Machine-learning estimates, not calculations

With estimated r2SCAN+rVV10, we obtain for Ce(111) on Al2O3(0001) (corundum structure) (remark: this method failed a lab check: a work of adhesion's change between two substrates) a work of separation of 1.98 J/m².
Calculations on a BeO₂H₂(101)/Te₄O₉(0001) stack with estimated r2SCAN+rVV10 yield a work of separation of 0.43 J/m².
Calculations on a Ni₂Ge(100)/V₃Ge(100) stack with estimated r2SCAN+rVV10 yield a work of separation of 3.66 J/m².
Calculations on a Fe₃C(010)/Cr₃C(001) stack with estimated r2SCAN+rVV10 yield a work of separation of 5.29 J/m².
Calculations on a Sn(100)/hexagonal Co(10-10) stack with estimated r2SCAN+rVV10 yield a work of separation of 2.74 J/m².
Calculations on Au(001) on a diamond-structured C(001) substrate with estimated r2SCAN+rVV10 (remark: this method failed its lab check) yield a work of separation of 2.25 J/m².
Calculations on a 1T'-MoTe₂(001)/TaSi₂(10-10) stack with estimated r2SCAN+rVV10 yield a work of separation of 1.38 J/m².
With estimated r2SCAN+rVV10, we obtain for Pm-3m TiTc(100) on Pn-3m Cu2O(111) (remark: this method failed a lab check: work of separation) a work of separation of 3.4 J/m².